Calculated results with some random noise added

Q: What does approximate HSE06 give for F in place of one O atom next to S substituting for O in monoclinic HfO2 [P21/c] (remark: F_O–S_O(+5) may not be converged; a level of F_O–S_O may be missing)?
A: The binding energy (positive if they attract) (F_O(+1) + S_O(+4) → F_O–S_O(+5)) is -0.42 eV.

Task: estimate the approximate HSE06 result for the 1NN complex of the P_Si substitutional defect with O occupying one C site in 4H-SiC.
Answer: neutral complex dissociation energy 1.3 eV